Machine-learning estimates, not calculations

Task: estimate the surrogate r2SCAN+rVV10 result for P63/mmc MnAs(10-10) on P4/nmm ThOTe(001) (remark: this method failed a lab check: work of separation).
Answer: ideal work of separation 0.36 J/m2

Q: What does surrogate r2SCAN+rVV10 give for a Co₂MnGa(100)/Cu₃TaSe₄(100) junction (remark: this method failed a lab check: work of separation)?
A: The ideal work of separation is 1.74 J/m2.

Q: What does surrogate r2SCAN+rVV10 give for P63/mmc Zr2InN(10-10) on Pbcn W2C(010)?
A: The ideal work of separation is 3 J/m2.

Q: What does surrogate r2SCAN+rVV10 give for Cmcm Fe3Al2Si4(001) on P63/mmc Tm(10-10)?
A: The ideal work of separation is 3.7 J/m2.

Task: estimate the surrogate r2SCAN+rVV10 result for P63/mmc Ru(0001) on P3221 SiO2(10-10) (remark: this method failed a lab check: work of separation).
Answer: ideal work of separation 2.7 J/m2

Task: estimate the surrogate r2SCAN+rVV10 result for Pnma TiB(101) on P63/mmc TiSe(10-10).
Answer: ideal work of separation 2.62 J/m2

Q: What does surrogate r2SCAN+rVV10 give for an IrO₂(101)/Mo₂GaC(0001) junction?
A: The ideal work of separation is 5.1 J/m2.

Task: estimate the surrogate r2SCAN+rVV10 result for a Zr₅Ge₃(0001)/Ta₄AlC₃(0001) junction.
Answer: ideal work of separation 4.04 J/m2

Task: estimate the surrogate r2SCAN+rVV10 result for a Ho₂O₂Se(011̄1)/ThCu₂P₂(101̄1) junction.
Answer: ideal work of separation 1.17 J/m2

Q: What does surrogate r2SCAN+rVV10 give for P42/nmc HfO2(001) on I-42d SiO2(001)?
A: The ideal work of separation is 3 J/m2.

Q: What does surrogate r2SCAN+rVV10 give for R-3 Ba2BiSbO6(0001) on I-42d CuAlS2(101)?
A: The ideal work of separation is 0.56 J/m2.

Q: What does surrogate r2SCAN+rVV10 give for a BaSb₂O₆(101̄1)/YFeO₃(100) junction?
A: The ideal work of separation is 1.44 J/m2.

Q: What does surrogate r2SCAN+rVV10 give for P63/mmc Tl(0001) on Immm K2PtS2(001) (remark: this method failed a lab check: work of separation)?
A: The ideal work of separation is 0.43 J/m2.

Q: What does surrogate r2SCAN+rVV10 give for a CaBr₂(110)/AlPO₄(0001) junction?
A: The ideal work of separation is 1.06 J/m2.

Task: estimate the surrogate r2SCAN+rVV10 result for Fd-3m La2Hf2O7(110) on Fm-3m BaF2(110).
Answer: ideal work of separation 0.67 J/m2

Q: What does surrogate r2SCAN+rVV10 give for Fm-3m TbTe(100) on P4/mmm TiAl(101)?
A: The ideal work of separation is 1.49 J/m2.

Task: estimate the surrogate r2SCAN+rVV10 result for Sr(111) deposited on Nb₂C(011̄2) (anti-CdI2 type) (remark: this method has passed no lab check, and failed one on pairs that react).
Answer: ideal work of separation 1.79 J/m2

Q: What does surrogate r2SCAN+rVV10 give for a TaN(112̄0) (P6̄m2)/Ba₂BiSbO₆(101̄1) junction (remark: this method failed a lab check: work of separation)?
A: The ideal work of separation is 2.35 J/m2.

Q: What does surrogate r2SCAN+rVV10 give for P21/c Co2Al9(101) on P63/mmc Tm(0001)?
A: The ideal work of separation is 3.18 J/m2.

Q: What does surrogate r2SCAN+rVV10 give for a NbGa₃(001)/Ca₄Bi₂O(001) junction (remark: this method failed a lab check: work of separation)?
A: The ideal work of separation is 1.01 J/m2.

Task: estimate the surrogate r2SCAN+rVV10 result for P-4m2 InGaSb2(100) [zincblende (110)] on Pm-3m KMgH3(110).
Answer: ideal work of separation 0.62 J/m2

Task: estimate the surrogate r2SCAN+rVV10 result for a Pt₃Si(111̄)/AlN(112̄0) junction (remark: this method failed a lab check: work of separation).
Answer: ideal work of separation 2.57 J/m2

Q: What does surrogate r2SCAN+rVV10 give for Fm-3m Rb2Te(111) on R-3c InF3(0001)?
A: The ideal work of separation is 0.51 J/m2.

Q: What does surrogate r2SCAN+rVV10 give for In(101) on W2C(111) (ζ-Fe2N structure) (remark: this method has passed no lab check, and failed one on pairs that react)?
A: The ideal work of separation is 2.35 J/m2.